Estimates for ideal, clean interfaces

| Crystal | Theory | Remark | Interface separation energy [J m-2] |
|---|---|---|---|
| orthorhombic ScGe (001)/L-Mg2NF (100) interface | surrogate r2SCAN+rVV10 | this method failed a lab check: work of separation | 1.42 |
| tetragonal TiGa3 (001)/antifluorite Na2Te (111) interface | surrogate r2SCAN+rVV10 | this method failed a lab check: work of separation | 0.57 |
| Cmcm BaPd(010) on P-62m Pd2Si(10-10) | surrogate r2SCAN+rVV10 | - | 1.79 |
| orthorhombic Sc2Te3 (001)/orthorhombic LaYO3 (100) interface | surrogate r2SCAN+rVV10 | - | 1.42 |